Estimated by a model fitted to DFT

When the nitrogen–manganese complex (Nᵢ–Mnᵢ) in hexagonal GaN is calculated with estimated HSE, the binding energy (positive if they attract) (Mn_i(0) + N_i(0) → Mn_i–N_i(0)) is 1.76 eV.
When the nitrogen–tin complex (Nᵢ–Sn_Hf) in monoclinic HfO₂ is calculated with ML-predicted HSE, the binding energy (positive if they attract) (Sn_Hf(0) + N_i(+1) → Sn_Hf–N_i(+1)) is 0.26 eV.
We ran surrogate HSE on the strontium–silicon complex (Sr_Ca–Si_Ca) in cubic CaF₂ and found that its binding energy (positive if they attract) (Si_Ca(-2) + Sr_Ca(0) + 2 e⁻ → Si_Ca–Sr_Ca(-4)) is 0.45 eV.
We ran ML-predicted HSE on the titanium–tin complex (Ti_Si–Sn_C) in 4H-SiC in #186 and found that its binding energy (positive if they attract) (Sn_C(0) + Ti_Si(0) → Sn_C–Ti_Si(0)) is 0.57 eV.
When the beryllium–carbon complex (Beᵢ–C_Si) in c-Si is calculated with ML-estimated HSE, the binding energy (positive if they attract) (C_Si(0) + Be_i(+1) → C_Si–Be_i(+1)) is 0.37 eV.
When the phosphorus–lanthanum complex (P_Si–La_Si) in β-Si₃N₄ in #176 is calculated with ML-estimated HSE, the binding energy (positive if they attract) (between neutral defects) is 4.6 eV.
When the titanium–arsenic complex (Ti_In–As_In) in bixbyite In₂O₃ is calculated with estimated HSE, the binding energy (positive if they attract) (As_In(+2) + Ti_In(+1) → As_In–Ti_In(+3)) is -0.34 eV.
When the tantalum–selenium complex (Ta_Ga–Se_As) in zinc blende GaAs is calculated with ML-predicted HSE, the binding energy (positive if they attract) (Se_As(+1) + Ta_Ga(+1) → Se_As–Ta_Ga(+2)) is -0.25 eV.
When the antimony–boron complex (Sb_Ge–B_Ge) in alpha-Ge is calculated with ML-predicted HSE, the binding energy (positive if they attract) (B_Ge(-1) + Sb_Ge(+1) → B_Ge–Sb_Ge(0)) is 0.34 eV.
When the titanium–fluorine complex (Ti_Zn–F_O) in InGaZnO₄ in #10 (alloy with ordered site occupancy) is calculated with ML-estimated HSE, the binding energy (positive if they attract) (F_O(+1) + Ti_Zn(+2) → F_O–Ti_Zn(+3)) is -0.77 eV.
We ran ML-estimated HSE on the germanium–barium complex (Ge_Si–Ba_Si) in α-quartz SiO₂ in #154 and found that its binding energy (positive if they attract) (between neutral defects) is 0.56 eV.
We ran ML-HSE on the zinc–yttrium complex (Znᵢ–Y_Zn) in zincite (ZnO) and found that its binding energy (positive if they attract) (Y_Zn(+1) + Zn_i(+2) + e⁻ → Y_Zn–Zn_i(+2)) is -0.57 eV.
We ran ML-predicted HSE on the oxygen–manganese complex (O_N–Mn_Al) in 2H-AlN and found that its binding energy (positive if they attract) (Fermi level at mid-gap) is 1.11 eV.
When the indium–arsenic complex (In_La–As_O) in rhombohedral perovskite LaAlO₃ is calculated with surrogate HSE, the binding energy (positive if they attract) (between neutral defects) is 0.71 eV.